Neural-network predictions for known or invented materials

When a (111)-oriented surface of tetragonal CdSnAs$_2$ (cadmium tin diarsenide) (I-42d) is calculated with ML-RPBE, the energy of hydrogen adsorption with the revised Perdew–Burke–Ernzerhof (RPBE) functional is 0.0 eV.
We ran ML-r2SCAN+rVV10 on monoclinic AlSbI$_6$(21-1) (P2$_1$/m) and found that its E$_{surf}$ is 0.1 J/m².
We ran ML-HSE06+SOC on GaAs0.6875Sb0.3125/In0.125Ga0.875As0.8125P0.1875 on GaAs(110) (remark: this method failed a lab check) and found that its conduction band lineup (In$_{0.125}$Ga$_{0.875}$As$_{0.8125}$P$_{0.1875}$ measured from GaAs$_{0.6875}$Sb$_{0.3125}$) is -0.1 eV.
When tetragonal B$_{18}$C$_5$N$_{17}$ (I-4) is calculated with ML-GGA-PBEsol, the shear modulus is 249 GPa.
We ran ML-r2SCANh on orthorhombic CuScSnTe$_3$ (copper scandium tin telluride) (Cmcm) and found that its optical dielectric constant is 16.
We ran ML-r²SCAN on monoclinic LuHfO$_3$Br(11-3) (P2$_1$/c) and found that its E$_{vac}$ − E$_{VBM}$ is 6.8 eV.
We ran ML-r2SCAN+rVV10 with HSE06 band edges on the interface between Pd (001) and Al-terminated LiAlO$_2$ (101) and found that its φ$_{Bn}$ is 3.7 eV.
When triclinic Ba$_3$ZrSn$_2$O$_9$ (barium zirconium tin oxide) (P-1) (evaluated at temperature T = 300 K) is calculated with ML-r²SCAN, the isotope-pure lattice thermal conductivity (LTC) is 5 W/m·K.
We ran ML-r²SCAN on a Sc$_3$RuC$_4$ contact on 6H-SiC (000-1) and found that its interface energy per unit area is 1.5 J/m².
When a RuO$_2$ contact on In$_2$AsP (110) is calculated with ML-r²SCAN, the interface energy per unit area is -2.0 J/m².
We ran ML-r2SCAN+rVV10 on rhombohedral Mg$_2$Tl$_2$Zn$_3$Se$_6$ (magnesium thallium zinc selenide) (R32) and found that its incompressibility is 39 GPa.
When a single B ↔ Mg site swap in monoclinic YMg$_3$BeB$_{27}$ (yttrium magnesium beryllium boride) (Cm) (charge: 0) is calculated with ML-r²SCAN, the energy cost of swapping two nearby atoms is 4.5 eV.
We ran ML-r2SCAN with HSE06 band edges on Ta replacing Si (Ta$_\text{Si}$) in triclinic Pr$_5$Si$_2$O$_8$(SeO$_3$)$_3$F (P-1) (in the growth regime where the defect forms most readily) (remark: further charges may be stable) and found that its formation energy ΔE$_f$ with the Fermi level at the center of the bandgap is 1.6 eV.
We ran ML-r2SCAN+rVV10 on monolayer PdSe$_2$/Re (10-10) and found that its unrelaxed work of adhesion is 5.2 J/m².
When monoclinic ordered Mg$_{0.75}$Cd$_{0.25}$In$_2$S$_4$ (P2/m) is calculated with ML-r2SCAN+rVV10, the predicted VBM–CBM gap is 1.4 eV.
We ran ML-r²SCAN on cubic ScBaIrPd intermetallic (F-43m) and found that its bare plasma frequency ω$_{pl}$ is 3.0 eV.